According to ML-r2SCAN, tetragonal AlGe2 (space group I41/amd) has an E_form of 0.07 eV atom⁻¹. According to ML-r2SCAN+rVV10, monoclinic Cr5BaS8(20-1) surface (space group C2/m) has a work function φ of 3.78 eV. At the ML-r2SCAN+U level, orthorhombic GaMnBiO5(100) surface (space group Pbam) shows a γ_surf of 0.93 J m-2. According to ML-HSE06, Nb7O16(CoO3) (space group Pccm) has an estimated electronic band gap of 2.62 eV. At the ML-r2SCAN level, AgGaTe2 (space group R-3m) shows an E_form of -0.12 eV atom⁻¹. According to ML-r2SCAN, BeCN2 (space group R-3m) has a hole effective mass mh* of 0.92 m₀. At the ML-HSE06 + spin-orbit coupling level, the junction between Al0.875Ga0.125As0.1875P0.8125 and AlP, pseudomorphic on GaP(001) (remark: this method failed a lab check) shows a barrier height for electrons going from Al0.875Ga0.125As0.1875P0.8125 to AlP of -0.08 eV. At the ML-r2SCAN+rVV10 level, orthorhombic IrLaS3 (space group Pnma) shows a direction-averaged coefficient of linear thermal expansion (CLTE) at 300 K of 8.4 10⁻⁶/K. At the ML-r2SCAN level, monoclinic BaSrCaP6Rh6 (space group Pm) shows an estimated electronic band gap of 0.00 eV. At the ML-r2SCAN level, a dilute Ca impurity in cubic Fe (space group Fm-3m) shows an enthalpy of solution from the pure element of 3.40 eV. According to ML-r2SCAN, quasi-harmonic to first order, tetragonal AlPtIrMn (space group I-4m2) has an average linear CTE at 300 K (r2SCAN) of 8.6 10⁻⁶/K. At the ML-r2SCAN level, KNdS2 (space group R-3m) (remark: without LO-TO splitting) shows a maximum zone-center phonon frequency (no LO-TO splitting) of 260 cm^-1.